Surrogate-model predictions

Compound & System & Method & Remark & Result \\
\hline
germanium & Zn_Ge substitution beside substitutional selenium on the germanium sublattice & estimated HSE06 & - & binding energy (positive if they attract) (Se_Ge(+2) + Zn_Ge(-2) → Se_Ge–Zn_Ge(0)) 1.61 eV \\
α-Al2O3 & F_O-O_i complex & ML-estimated HSE06 & - & binding energy for F_O(+1) + O_i(0) → F_O–O_i(+1) 0.27 eV \\
monoclinic ZrO2 & substitutional P on the O site as a nearest neighbour of one Na atom in place of a host Zr atom & ML-HSE06 & - & binding energy (positive if they attract) (Na_Zr(-3) + P_O(+1) → Na_Zr–P_O(-2)) 1.43 eV \\
4H-silicon carbide & nickel interstitial complexed with a vanadium atom occupying a silicon lattice site & ML-predicted HSE06 & shallow levels aren't counted & transition level below conduction band (+2/+1) 2.83 eV \\